1. Li5Mo3O12 (space group P-1), (100) surface: ML-r2SCAN+U ionisation energy 7.12 eV
2. (011) As3W2O12 surface (space group Pbcn, no. 60): an ML model of the study of adsorption in HSE06+D4 (starting from r2SCAN+rVV10's structures) ΔE_S* (HSE06+D4) -0.11 eV